We used a machine-learned model to estimate what the named method would give for every value below; these are not calculations or measurements. Some random noise has been added.

In the ML-HSE06 description of silicon containing an extra Cu atom between lattice sites attached to a monovacancy with four Ge substituted in its first shell, the interstitial trapping energy (energy before capture minus energy after, neutral charge states throughout) is 3.5 eV.
Evaluating the defect-pair binding energy (all species neutral, positive for attraction) for SiGe with the Al interstitial sitting right next to Cu substituting for Ge with ML-HSE06 gives about 2.84 eV.
Within the ML-HSE06 approximation, the interstitial detachment energy (cost of moving the added interstitial far from the cluster, all species neutral) for an extra Ti atom between lattice sites bound to a vacancy decorated with three Ge on adjacent substitutional sites in Si takes the value 3.04 eV.
ML-HSE06 predicts the binding energy (cost of moving the two defects far apart, all species neutral) for one Be atom in place of a host Si atom in the first coordination shell of Co at an interstitial site in SiGe, ordered as zinc blende (the real alloy is random) to be 1.5 eV.
For reference, the ML-HSE06 pairing energy (isolated neutral defects minus neutral pair, positive if bound) for SiGe, ordered as zinc blende (the real alloy is random) containing the Br_Ge substitutional defect and the Al_Si substitutional defect as nearest neighbours is 1.79 eV.
As for Li at an interstitial site bound to the dopant-decorated vacancy MgV in germanium (remark: all defects neutral), the interstitial-to-cluster binding energy with ML-HSE06 comes out at 1.6 eV.
Applied to the nearest-neighbour pair of a vacancy and Au at an interstitial site in germanium (remark: all defects neutral), ML-HSE06 gives the pair binding energy as 2.79 eV.
For reference, the ML-HSE06 pairing energy (isolated neutral defects minus neutral pair, positive if bound) for Re at a site normally held by Si with the In-on-Si substitution as its nearest neighbour in SiGe is 0.52 eV.
[ML-HSE06] The association energy (energy released on pairing, with all species neutral) for Mn occupying one Ge site with the Cu_i defect as its nearest neighbour in germanium is 1.98 eV.
